Values estimated by a neural network for materials that may not exist (not calculations).

| crystal | theory | remark | result |
|---|---|---|---|
| amorphous TbO1.29N0.14–Ge7Sn interface | ML-r2SCAN with hybrid band edges | a learned potential made the glass; this method failed a lab check; 4f levels left out | CBO (Tb1O1.29N0.14 − Ge7Sn) 2.55 eV |
| amorphous Mg0.6Zr0.4O1.4 on 4H-SiC | ML-r2SCAN with hybrid band edges | a learned potential made the glass; this method failed a lab check | CBO (Mg0.6Zr0.4O1.4 − 4H-SiC) 0.46 eV |
| amorphous SiO1.22N0.52–4H-SiC interface | ML-r2SCAN with hybrid band edges | a learned potential made the glass; this method failed a lab check | CBO (Si1O1.22N0.52 − 4H-SiC) 2.53 eV |
| amorphous Al0.8Er0.2O1.5–Si interface | ML-r2SCAN with hybrid band edges | a learned potential made the glass; this method failed a lab check; 4f levels left out | CBO (Al0.8Er0.2O1.5 − Si) 1.62 eV |
| amorphous Si0.6Ga0.4N1.2 on 4H-SiC | ML-r2SCAN with hybrid band edges | a learned potential made the glass; this method failed a lab check | CBO (Si0.6Ga0.4N1.2 − 4H-SiC) 0.55 eV |
| amorphous Ti0.8Ba0.2O1.8–1L-WS2 interface | ML-r2SCAN with hybrid band edges | a learned potential made the glass; this method failed a lab check | CBO (Ti0.8Ba0.2O1.8 − WS2) 1.05 eV |
| amorphous Ta0.9Y0.1O2.4–Ge interface | ML-r2SCAN with hybrid band edges | a learned potential made the glass; this method failed a lab check | CBO (Ta0.9Y0.1O2.4 − Ge) 1.70 eV |
| amorphous Ti0.8Y0.2O1.16N0.5–1L-WSe2 interface | ML-r2SCAN with hybrid band edges | a learned potential made the glass; this method failed a lab check | CBO (Ti0.8Y0.2O1.16N0.5 − WSe2) 0.18 eV |
| amorphous Si0.6Ti0.4O1.71N0.19–InAs interface | ML-r2SCAN with hybrid band edges | a learned potential made the glass; this method failed a lab check | CBO (Si0.6Ti0.4O1.71N0.19 − InAs) 2.95 eV |
| amorphous Al0.6Si0.4N1.13–GaSb interface | ML-r2SCAN with hybrid band edges | a learned potential made the glass; this method failed a lab check | CBO (Al0.6Si0.4N1.13 − GaSb) 1.80 eV |
| amorphous Gd1O0.91N0.39 on InP | ML-r2SCAN with hybrid band edges | a learned potential made the glass; this method failed a lab check | CBO (Gd1O0.91N0.39 − InP) 1.53 eV |
| amorphous TaO1.52N0.65–Si interface | ML-r2SCAN with hybrid band edges | a learned potential made the glass; this method failed a lab check | CBO (Ta1O1.52N0.65 − Si) 0.21 eV |
| amorphous BTmO3–SiGe interface | ML-r2SCAN with hybrid band edges | a learned potential made the glass; this method failed a lab check; 4f levels left out | CBO (BTmO3 − SiGe) 2.83 eV |
| amorphous Mg0.7Al0.3O1.15 on Si | ML-r2SCAN with hybrid band edges | a learned potential made the glass; this method failed a lab check | CBO (Mg0.7Al0.3O1.15 − Si) 1.48 eV |
| amorphous P0.8B0.2O2.3–Ge interface | ML-r2SCAN with hybrid band edges | a learned potential made the glass; this method failed a lab check | CBO (P0.8B0.2O2.3 − Ge) 4.67 eV |
| amorphous Al0.8Zn0.2O1.4 on GaN | ML-r2SCAN with hybrid band edges | a learned potential made the glass; this method failed a lab check | CBO (Al0.8Zn0.2O1.4 − GaN) 1.96 eV |
| amorphous Al0.7Pr0.3O1.5 on monolayer MoSe2 | ML-r2SCAN with hybrid band edges | a learned potential made the glass; this method failed a lab check; 4f levels left out | CBO (Al0.7Pr0.3O1.5 − MoSe2) 2.49 eV |
| amorphous Hf2Lu2O7–1L-MoS2 interface | ML-r2SCAN with hybrid band edges | a learned potential made the glass; this method failed a lab check | CBO (Hf2Lu2O7 − MoS2) 2.98 eV |
| amorphous Nb0.9Ga0.1O2.4–GaN interface | ML-r2SCAN with hybrid band edges | a learned potential made the glass; this method failed a lab check | CBO (Nb0.9Ga0.1O2.4 − GaN) 0.83 eV |
| amorphous Si0.6Al0.4N1.2 on monolayer WS2 | ML-r2SCAN with hybrid band edges | a learned potential made the glass; this method failed a lab check | CBO (Si0.6Al0.4N1.2 − WS2) 1.35 eV |
| amorphous HfxZr1−xO2 (x = 0.6)–Si interface | ML-r2SCAN with hybrid band edges, after melting in r2SCAN | this method failed a lab check | CBO (Hf0.6Zr0.4O2 − Si) 1.31 eV |
| amorphous Ga0.8Si0.2O0.97N0.42–GaN interface | ML-r2SCAN with hybrid band edges | a learned potential made the glass; this method failed a lab check | CBO (Ga0.8Si0.2O0.97N0.42 − GaN) 0.73 eV |
| amorphous Sc0.6Mg0.4O1.3–4H-SiC interface | ML-r2SCAN with hybrid band edges | a learned potential made the glass; this method failed a lab check | CBO (Sc0.6Mg0.4O1.3 − 4H-SiC) 0.56 eV |
| amorphous BaMgO2–4H-SiC interface | ML-r2SCAN with hybrid band edges | a learned potential made the glass; this method failed a lab check | CBO (BaMgO2 − 4H-SiC) -0.02 eV |
| amorphous Hf0.6Ta0.4O1.34N0.57 on monolayer WS2 | ML-r2SCAN with hybrid band edges | a learned potential made the glass; this method failed a lab check | CBO (Hf0.6Ta0.4O1.34N0.57 − WS2) 0.83 eV |
| amorphous Al0.9Mg0.1O1.45–1L-MoSe2 interface | ML-r2SCAN with hybrid band edges | a learned potential made the glass; this method failed a lab check | CBO (Al0.9Mg0.1O1.45 − MoSe2) 1.88 eV |
| amorphous Zr0.9Al0.1O1.95–Ga2AsP interface | ML-r2SCAN with hybrid band edges | a learned potential made the glass; this method failed a lab check | CBO (Zr0.9Al0.1O1.95 − Ga2AsP) 1.18 eV |
| amorphous Ge0.7Pr0.3O1.85 on GaN | ML-r2SCAN with hybrid band edges | a learned potential made the glass; this method failed a lab check; 4f levels left out | CBO (Ge0.7Pr0.3O1.85 − GaN) 1.27 eV |
| amorphous Al0.8Ta0.2O1.46N0.16–InGaSb2 interface | ML-r2SCAN with hybrid band edges | a learned potential made the glass; this method failed a lab check | CBO (Al0.8Ta0.2O1.46N0.16 − InGaSb2) 2.77 eV |
| amorphous Al0.8Ta0.2S1.7 on GaN | ML-r2SCAN with hybrid band edges | a learned potential made the glass; this method failed a lab check | CBO (Al0.8Ta0.2S1.7 − GaN) 1.50 eV |
| amorphous Si0.9Sc0.1O1.95–3C-SiC interface | ML-r2SCAN with hybrid band edges | a learned potential made the glass; this method failed a lab check | CBO (Si0.9Sc0.1O1.95 − 3C-SiC) 3.72 eV |
| amorphous Al0.7Ba0.3O0.82N0.35–Si interface | ML-r2SCAN with hybrid band edges | a learned potential made the glass; this method failed a lab check | CBO (Al0.7Ba0.3O0.82N0.35 − Si) 1.14 eV |